ML-r2SCAN+rVV10 gives I-42d MgGeP$_2$(110) covered by I4$_1$/a CaZnF$_4$(112) (remark: this method failed a lab check) a work of interfacial separation of 1.2 J/m².